Estimates for ideal, clean interfaces

C2/c niobium pentoxide (111) with a P6_3/mmc vanadium aluminum carbide (0001) overlayer was studied in ML-estimated r2SCAN+rVV10 (remark: this method failed a lab check: work of separation), where its work of separation W_sep equals 3.35 J/m^2.
Within ML-estimated r2SCAN+rVV10, P4/mmm NbIr(110) on P4/nmm BiOBr(001) (remark: this method failed a lab check: work of separation) is found to have a work of separation W_sep of 0.84 J/m^2.